Approximate values from a learned model (not calculations):

| Compound | Symmetry | Theory | Result |
|---|---|---|---|
| lithium hafnium nitride (LiHf3N4) | P1, #1 | ML-DFT-r2SCAN | ω_p 4.13 eV |
| Ca3GeH4 | Cmcm, #63 | ML-DFT-HSE06 | high-frequency relative permittivity 7.42 |